LuScMgO$_4$ [P31m, no. 157] by ML-r2SCAN → electron effective mass 1.12 m0
RbNa2Bi [Fm-3m] by ML-r2SCAN+rVV10 → electron effective mass 0.083 m0
BaBe<sub>2</sub>O<sub>7</sub>Zr<sub>2</sub> [I4/mmm, no. 139] by ML-r2SCAN → electron effective mass 0.74 m0
Co<sub>3</sub>Fe<sub>3</sub>Ni<sub>2</sub>O<sub>46</sub>P<sub>12</sub>Sn<sub>4</sub> [P-1, no. 2] by ML-r2SCAN+U → electron effective mass 22.8 m0